Please note that all values here are machine-learned estimates of the indicated method's results, not actual calculations or measurements. Some random noise has been added.

The short answer is that the ML-predicted r2SCAN relaxed work of separation (cost per unit area of detaching the film, with the impurity on the more favourable face) for the Cd(0001)-on-Al-ended aluminium diboride-type AlB2(0001) interface carrying S at an areal density of 7.4 nm^-2 (remark: not checked against measurements) is 0.25 J/m2.
With the ML-predicted HSE06 functional, the pair binding strength (energy by which the neutral pair lies below its separate neutral constituents) for an extra Mn atom between lattice sites immediately neighbouring the In-on-Si substitution in Si2N2O (Cmc21) works out to 5.7 eV.
Checked the ML-predicted HSE06 defect binding energy (pair and separate parts all uncharged, positive means bound) for a defect pair in germanium with one Cd atom in place of a host Ge atom next to one Pd atom in an interstitial position and got 1.1 eV.
At the ML-predicted r2SCAN+rVV10 level, the work of separation for ZrO2(111) (baddeleyite structure) coated with In(101), with 5.4e14 atoms/cm² of S at the boundary (remark: this method failed a lab check: a work of adhesion's change between two substrates) is 0.88 J/m2.
Q: What is the ML-predicted r2SCAN best-site segregation energy (interface minus semiconductor interior) for the Nb_i defect at the interface that SiGe(110) forms with V5Si3 (remark: an idealized interface)? A: -2.63 eV.
If you need the binding energy (separated minus paired, all defects neutral) for interstitial Mo and substitutional Hf in adjacent positions in the silicon lattice, ML-predicted HSE06 gives about 1.8 eV.
The ML-predicted HSE06 result for the association energy (energy released on pairing, with all species neutral) of a single F adatom paired with an added Cr atom on top of the layer at nearest-neighbour distance in monolayer MoSe2 is about 2.71 eV.
Density functional theory with ML-predicted HSE06 puts the trapping energy (energy released when the neutral cluster binds one more neutral interstitial) for N at an interstitial site attached to a dopant-vacancy complex of composition Ge4V in silicon at 3.1 eV.
ML-predicted HSE06 predicts the neutral-state binding energy for La on a host lattice site and an extra Au atom between lattice sites side by side in germanium to be 1.8 eV.
[ML-predicted r2SCAN+rVV10] The interfacial work of separation (both surfaces relaxed, impurity retained by the one that binds it more strongly) for Nb(110) on rock salt-type LiF(110) with O at a dose of 4.5e14 cm^-2 where the two meet (remark: this method failed a lab check: a work of adhesion's change between two substrates) is 0.7 J/m².
Property: relaxed adhesion energy (work per area to split the interface, minimized over which surface keeps the impurity); system: W(110) deposited over 9.4 F atoms per square nanometre on Hf-ended aluminium diboride-type HfB2(0001) (remark: this method has passed no lab check, and failed one on pairs that react); ML-predicted r2SCAN+rVV10 value: about 0.5 J/m2.
We consider Si substituting for Se directly beside a single Cd atom replacing W in monolayer WSe2, for which the ML-predicted HSE06 pair binding strength (energy by which the neutral pair lies below its separate neutral constituents) is 1.3 eV.
If ML-predicted HSE06 is used for a complex of the Sb_O substitutional defect and a vacancy left by a missing La atom at nearest-neighbour separation in rhombohedral LaAlO3, the resulting neutral binding energy (referenced to the two isolated neutral defects, positive if pairing is favoured) is 7.1 eV.
With exchange and correlation described by ML-predicted HSE06, the pair stabilization energy (energy saved by combining two neutral defects into a neutral complex) for the 1NN complex of one Mn atom in an interstitial position with F substituting for O in Y2O3 (Ia-3) is -0.2 eV.
Here the trapping energy (energy released when the neutral cluster binds one more neutral interstitial) for the Al interstitial bound to a cluster of three Si substituted next to a vacancy in Ge (Fd-3m) is given by ML-predicted HSE06 as about 5.9 eV.
